The numbers that follow are not calculations or measurements: all are machine-learned estimates of what the specified method would give. Some random noise has been added.

Surrogate r2SCAN predicts the work of adhesion (energy per area to part the interface into relaxed surfaces, leaving the impurity where the energy is lower) for the Ni(111)/rock salt-structured VN(110) junction incorporating boron at a dose of 3.4e14 cm^-2 (remark: not checked against measurements) to be 3.3 J/m².
Property: work of separation (relaxed, with the impurity staying on whichever surface gives the lower energy); system: the Pd(111)/spinel-structured MgAl2O4(001) interface with 5.4 atoms/nm² of sulfur (remark: this method failed a lab check: a work of adhesion's change between two substrates); surrogate r2SCAN+rVV10 value: 0.15 J/m².
Entry for Nb(110)/HfO2(210) (polar orthorhombic hafnia type) with hydrogen at an areal density of 8.8 nm^-2 between film and substrate (remark: this method failed a lab check: a work of adhesion's change between two substrates): surrogate r2SCAN+rVV10 impurity-modified work of separation = 1.2 J/m².
The surrogate r2SCAN prediction for the interfacial work of separation of a layer of Ag(001) on a substrate of ZrO2(100) (polar orthorhombic hafnia type) with chlorine at a dose of 9.7e14 cm^-2 sandwiched between them (remark: not checked against measurements) is 0.22 J/m².
Here the film-substrate work of separation (including relaxation, with the impurity remaining on the surface where it is more stable) for Ta(110) on HfO2(-111) (baddeleyite type) with 10.3 atoms/nm² of sulfur where the two meet (remark: not checked against measurements) is given by surrogate r2SCAN as 0.1 J/m².
[surrogate r2SCAN+rVV10] The interfacial work of separation for the W(110)/molybdenum disilicide-structured WSi2(101) junction incorporating an amount of sulfur equivalent to 0.45 ML (remark: this method has passed no lab check, and failed one on pairs that react) is 1.2 J/m².
For Ga(010) on bixbyite-structured Y2O3(110) with hydrogen at an areal density of 7.6 nm^-2 where the two meet (remark: this method failed a lab check: a work of adhesion's change between two substrates), the work of separation (relaxed separated slabs minus the joined interface, per unit area, with the impurity on its preferred side) expected from surrogate r2SCAN+rVV10 is 0.9 J/m².
For the W(110)/rock salt-structured NbC(110) stack with oxygen at a coverage of 1/2 ML between the layers (remark: not checked against measurements), we find the surrogate r2SCAN work of separation (relaxed, with the impurity staying on whichever surface gives the lower energy) to be 2.20 J/m².
Note on a layer of Pd(111) on a substrate of In2O3(11-20) (corundum type) with nitrogen at a dose of 6.5e14 cm^-2 sandwiched between them (remark: this method failed a lab check: a work of adhesion's change between two substrates): relaxed interfacial work of separation with surrogate r2SCAN+rVV10 is 0.97 J/m².
